Estimates, from a fitted model

SrIn4 sample notes — ML-estimated Debye temperature should be 149 K.
Key facts about Ba2Os6S11
• ML-estimated Debye temperature θ_D: 255 K
ML-estimated Debye temperature (SrCo2): 280 K
Hf4Rh2O    ML-estimated Debye temperature Θ_D    198 K
Thanks — so MnGeTe has an ML-estimated Debye temperature of 190 K, right?
The material of interest, Er2CuB8O16 (P21/c), has an ML-estimated characteristic Debye temperature of 610 K.
"YFe2As10 [Cmcm]","ML-estimated Debye temperature","350 K"
We study Cr0.6Ru0.4 (Pm-3n), whose ML-estimated Debye temperature is 475 kelvins.
V2SnRh    ML-estimated characteristic Debye temperature    304 K
Recall that the ML-estimated Debye temperature θ_D of Mg4Pt7As6 is 260 K.
ML-estimated Debye temperature θ_D (CeCd3B2P5): 260 K
Caption: LaY3Se5O unit cell. ML-estimated Debye temperature: 252 K.
Does anyone have the ML-estimated Debye temperature Θ_D of I4mm CaIrPb3 handy?
It's 200 K.
Yes — the room-temperature ML-estimated Debye temperature θ_D of YbSnPt4 is 228 K.